Estimated by a model fitted to DFT

Compound & Theory & Remark & Result \\
\hline
Cu(111) (Fm-3m)/TbZn(110) (Pm-3m) & ML-predicted r2SCAN+rVV10 & - & work of separation per unit area 2.77 J m-2 \\
Immm Nb3B4(101) on P-6m2 NbN(10-10) & ML-predicted r2SCAN+rVV10 & - & work of separation per unit area 2.51 J m-2 \\
Ta4N5(001) (I4/m)/BaS(100) (Fm-3m) & ML-predicted r2SCAN+rVV10 & this method failed a lab check: work of separation & work of separation per unit area 1.02 J m-2 \\
P6222 NbSi2(10-10) on Pbam Pb3O4(100) & ML-predicted r2SCAN+rVV10 & this method failed a lab check: work of separation & work of separation per unit area 2.9 J m-2 \\
Nb5B6(010) (Cmmm)/Cu2ZnSiS4(110) (Pmn2_1) & ML-predicted r2SCAN+rVV10 & this method failed a lab check: work of separation & work of separation per unit area 2.2 J m-2 \\
Fe(110) (Im-3m)/Y2BiO2(103) (I4/mmm) & ML-predicted r2SCAN+rVV10 & - & work of separation per unit area 2.21 J m-2 \\
Cmcm YSi(111) on P-3m1 ZrTe2(0001) & ML-predicted r2SCAN+rVV10 & - & work of separation per unit area 0.83 J m-2 \\
Y(0001) on HfC(110) (rock salt structure) & ML-predicted r2SCAN+rVV10 & this method has passed no lab check, and failed one on pairs that react & interface separation energy 4.22 J m-2 \\